Surrogate-model predictions

{"formula": "4H-SiC", "sg": "P63mc", "case": "(Au_C + C_i) complex", "xc": "estimated HSE06", "complex binding energy (Fermi level in the middle of the gap, positive if bound) [eV]": 2.8}
{"formula": "α-quartz SiO2", "sg": "P3221", "case": "(Al_Si + Li_i) complex", "xc": "estimated HSE06", "complex binding energy (Al_Si⁰ + Li_i⁺ ⇌ (Al_Si–Li_i)⁺, positive if bound) [eV]": 0.27}
{"formula": "monoclinic HfO2", "sg": "P21/c", "case": "(I_O + La_Hf) complex", "xc": "surrogate HSE06", "complex binding energy (I_O³⁺ + La_Hf⁺ ⇌ (I_O–La_Hf)⁴⁺, positive if bound) [eV]": 1.68}
{"formula": "GaN", "case": "(Ge_Ga + Se_N) complex", "xc": "ML-HSE06", "complex binding energy (neutral defects, positive if bound) [eV]": -0.7}
{"formula": "ordered Hf0.5Zr0.5O2", "sg": "Pc", "case": "(K_Hf + Li_Zr) complex, alloy in an ordered configuration", "xc": "estimated HSE06", "complex binding energy (K_Hf⁻ + Li_Zr⁰ ⇌ (K_Hf–Li_Zr)⁻, positive if bound) [eV]": 2.07}
{"formula": "Si", "case": "(Cl_i + Mn_i) complex", "xc": "ML-estimated HSE06", "complex binding energy (Cl_i⁰ + Mn_i⁰ ⇌ (Cl_i–Mn_i)⁰, positive if bound) [eV]": 1.31}
{"formula": "wurtzite AlN", "sg": "P63mc", "case": "In on Al's site next to Ti on Al's site", "xc": "ML-HSE06", "complex binding energy (In_Al⁰ + Ti_Al⁰ ⇌ (In_Al–Ti_Al)⁰, positive if bound) [eV]": 0.03}